Estimates from a network trained on simulations (not first-principles results)

When CaBZn2Ga2 [P-3m1] is calculated with ML-r²SCAN, the estimated VBM–CBM gap is 0.0 eV.